## Cs2TiO3 (cesium metatitanate) (No. 63)
ML-r2SCAN+SOC results
magnitude of the valence-band spin splitting: 0.00 meV

## La2TaNi2P4Rh3Au2 (Pmmm)
ML-DFT-r2SCAN results
unscreened Drude plasma energy: 2.79 eV

## MgYAsO (No. 26)
ML-r2SCAN+rVV10 results
electron effective mass along c: 0.75 m0

## Ba21Ag7Rh7Au45 (No. 12)
ML-DFT-r2SCAN results
figure of merit ρ_0λ: 43.5 ×10⁻¹⁶ Ω m²

## CeICl2 (No. 11)
ML-r2SCAN+SOC results
spin-splitting coefficient α_VB: 0.0000 eV Å

## Ra2Eu2Cu2Ti2O11 (No. 123)
ML-DFT-r2SCAN results
bulk modulus under hydrostatic loading: 133 GPa

## Ba2Ni3CuSb4 (No. 115)
ML-DFT-r2SCAN results
crystal binding energy relative to isolated atoms: 3.78 eV atom⁻¹

## Co8Pd (No. 6)
ML-DFT-r2SCAN results
Poisson's ratio: 0.315